Among its properties, Sb₃O₄ has an ML-estimated bandgap of 3.23 eV.
Among its properties, Bi₀.₉₆Au₀.₀₄SBr has an ML-estimated bandgap of 1.63 eV.